Values estimated by a neural network (not simulated directly)

Q: What does ML-r2SCAN+U give for the copper magnesium vanadium oxide CuMgV2O6 (space group C2)?
A: The valence-band density-of-states effective mass is 7 m0.

Q: What does ML-r2SCAN+rVV10 give for Ba6Zn3Sb2AsP3 (space group Cmc2_1)?
A: The valence-band density-of-states effective mass is 0.6 m0.